Wherever a method is named below, the value is a machine-learned estimate of what it would give, not a calculation or measurement. Some random noise has been added.

As for Pd(001) in contact with CdF$_2$(111) (fluorite type) across an interface containing 0.20 ML of hydrogen (remark: this method failed a lab check: a work of adhesion's change between two substrates), the interfacial work of separation with ML-estimated r2SCAN+rVV10 comes out at about 1.0 J/m^2.
If ML-estimated r²SCAN is used for an overlayer of Ta(110) on ZrO2-terminated BaZrO$_3$(001) (cubic perovskite type) with a sheet density of 1.0e15 hydrogen atoms per cm² at the buried interface (remark: not checked against measurements), the resulting relaxed separation work (lower of the values for leaving the impurity on the film or on the substrate) is about 0.8 J/m^2.
ML-estimated r²SCAN puts the relaxed separation energy per unit area for the Na(110)/SnO(001) (litharge type) junction incorporating 1 ML of aluminum (remark: not checked against measurements) at 0.2 J/m^2.
We consider the AgMg(110)-on-ScB$_2$(10$\bar{1}$1) (aluminium diboride type) interface carrying 3.6 atoms of carbon per square nanometre (remark: not checked against measurements), for which the ML-estimated r²SCAN work of separation after relaxation is 1.6 J/m^2.
As for the TiN(001)/Y$_2$O$_3$(110) (bixbyite type) junction incorporating 10.1 chromium atoms per square nanometre (remark: not checked against measurements), the work of separation (relaxed separated slabs minus the joined interface, per unit area, with the impurity on its preferred side) with ML-estimated r²SCAN comes out at 2.10 J/m^2.
Turning to a film of Au(111) on YOF(0001) (rhombohedral oxyfluoride type) with a sheet density of 1.0e15 fluorine atoms per cm² at the interface (remark: not checked against measurements), the ML-estimated r²SCAN relaxed separation work amounts to 0.7 J/m^2.
With ML-estimated r2SCAN+rVV10, the relaxed work of separation for a layer of Au(111) on a substrate of NbSi$_2$(11$\bar{2}$1) (C40 type) with titanium at an areal density of 7.8 nm^-2 sandwiched between them (remark: this method has passed no lab check, and failed one on pairs that react) is 3.64 J/m^2.
Checked the ML-estimated r²SCAN interfacial work of separation for the Ta(110)/AlF$_3$(10$\bar{1}$0) (rhombohedral trifluoride type) interface after the addition of a sheet density of 1.1e15 carbon atoms per cm² (remark: not checked against measurements) and got about 0.9 J/m^2.
What does ML-estimated r2SCAN+rVV10 give for the work of adhesion (energy per area to part the interface into relaxed surfaces, leaving the impurity where the energy is lower) of the Co(0001)/WO$_3$(001) (monoclinic tungsten trioxide type) junction incorporating 1.0e15 carbon atoms per square centimetre (remark: this method failed a lab check: a work of adhesion's change between two substrates)? about 0.66 J/m^2.
